Surrogate-model predictions

cubic LaCd(110) covered by hexagonal Lu(10-10); surrogate r²SCAN+rVV10; work of separation 2.01 J/m²
ReB2(10−10) with a Cu(001) overlayer; surrogate r²SCAN+rVV10 (remark: this method has passed no lab check, and failed one on pairs that react); work of separation 3.96 J/m²
P63/mmc Ti(0001) on Pm-3m LaMg(111); surrogate r²SCAN+rVV10; work of separation 2.58 J/m²
cubic Co2MnSn(100) covered by tetragonal TaO2(100); surrogate r²SCAN+rVV10; work of separation 2.05 J/m²
orthorhombic LiC(101) covered by tetragonal Nb3B2(100); surrogate r²SCAN+rVV10 (remark: this method failed a lab check: work of separation); work of separation 1.69 J/m²
hexagonal YCu5(0001) covered by cubic LuRh2(111); surrogate r²SCAN+rVV10; work of separation 4.43 J/m²
Ta(110) on Ta2O5(111) (B-type pentoxide structure); surrogate r²SCAN+rVV10 (remark: this method failed a lab check: a work of adhesion's change between two substrates); work of separation 2.27 J/m²
tetragonal Ba3In2O6(001) covered by cubic Ca(100); surrogate r²SCAN+rVV10 (remark: this method failed a lab check: work of separation); work of separation 1.22 J/m²
cubic CoAl(110) covered by tetragonal Mo3B2(100); surrogate r²SCAN+rVV10; work of separation 4.35 J/m²
NaTaO3(010) with an Ir(001) overlayer; surrogate r²SCAN+rVV10 (remark: this method failed a lab check: a work of adhesion's change between two substrates); work of separation 0.96 J/m²
tetragonal TeO2(101) covered by rhombohedral Ga2O3(0001); surrogate r²SCAN+rVV10; work of separation 1.16 J/m²
hexagonal VB2(10-11) covered by hexagonal YB2(11-20); surrogate r²SCAN+rVV10; work of separation 3.07 J/m²
cubic NaCl(100) covered by cubic ScPd3(110); surrogate r²SCAN+rVV10 (remark: this method failed a lab check: work of separation); work of separation 0.83 J/m²
P-6m2 ZrTe(10-10) on Ibam Ba2ZnSb2(011); surrogate r²SCAN+rVV10 (remark: this method failed a lab check: work of separation); work of separation 0.64 J/m²
R32 Ni3S2(10-11) on R-3m NaTmS2(10-14); surrogate r²SCAN+rVV10 (remark: this method failed a lab check: work of separation); work of separation 1.23 J/m²
Pm-3m NiAl(111) on Pm-3m Ni3Si(100); surrogate r²SCAN+rVV10; work of separation 4.35 J/m²
Fm-3m Al(100) on Pmc21 InGaN2(010) [wurtzite (10-10)]; surrogate r²SCAN+rVV10 (remark: this method failed a lab check: work of separation); work of separation 2.28 J/m²
HfSi(111) with a Ce(111) overlayer; surrogate r²SCAN+rVV10 (remark: this method has passed no lab check, and failed one on pairs that react); work of separation 2.75 J/m²
Al-terminated Ti3AlC2(0001) with a Ce(001) overlayer; surrogate r²SCAN+rVV10 (remark: this method has passed no lab check, and failed one on pairs that react); work of separation 2.56 J/m²
P63/mmc AgCoO2(0001) on P2/c YTaO4(001); surrogate r²SCAN+rVV10; work of separation 1.05 J/m²
hexagonal YGa2(10-11) covered by hexagonal AuSn(0001); surrogate r²SCAN+rVV10; work of separation 2.29 J/m²
cubic CdS(111)A covered by rhombohedral PtTe(0001); surrogate r²SCAN+rVV10 (remark: this method failed a lab check: work of separation); work of separation 0.44 J/m²
P-62m TaN(10-11) on Fm-3m Li2Te(111); surrogate r²SCAN+rVV10 (remark: this method failed a lab check: work of separation); work of separation 0.91 J/m²
orthorhombic BaCu2Se2(100) covered by tetragonal CuAu(001); surrogate r²SCAN+rVV10 (remark: this method failed a lab check: work of separation); work of separation 2.29 J/m²